Machine-learning estimates, not calculations

| compound | method | remark | ideal work of separation [J m-2] |
|---|---|---|---|
| AgMg(110) on top of VSi-terminated V3Si(001) | ML-predicted r2SCAN+rVV10 | this method has passed no lab check, and failed one on pairs that react | 2.6 |
| P6/mmm TaB2(10-11) on Cmcm YGe(001) | ML-predicted r2SCAN+rVV10 | - | 1.9 |